Properties predicted by machine learning for known or invented materials (not simulated directly):

formula, space group, functional, remark, result
Sc3RhZn2, Cmmm, ML-r2SCAN meta-GGA, -, imaginary part of the interband dielectric function at 0.75 eV 33
film of Pd (001) on Ti2N (110), -, ML-r2SCAN+rVV10, this method failed a lab check, wetting angle θ 4 °
AlGeBO5, P-1, ML-r2SCAN shifted to the HSE06 gap, -, n at 589 nm 1.8
SrGe5Pd16, Cmcm, ML-r2SCAN meta-GGA, -, daylight transmittance of a 10 nm film 25 %
Ni5Al6, Immm, ML-r2SCAN meta-GGA, -, plasmonic quality factor −ε_1/ε_2 at 633 nm 0.2
Ba2UZrO6, Fm-3m, ML-r2SCAN+U shifted to the HSE06 gap, -, maximum theoretical PV efficiency for a 0.5-micrometer-thick absorber (direct absorption only) 7 %
YHfAl3In3Ni8, P2_1/c, ML-r2SCAN meta-GGA, -, D(E_F) 0.51 per eV per atom
"amorphous Al–Si–B–Zr–O–N (13.1 at.% Al, 10.6 at.% Si, 10.2 at.% B, 8.5 at.% Zr, 26.5 at.% O and 31.1 at.% N)", -, ML-r2SCAN with HSE06's shift, a learned potential made the glass; this method failed a lab check, refractive index n at λ = 633 nm 2.01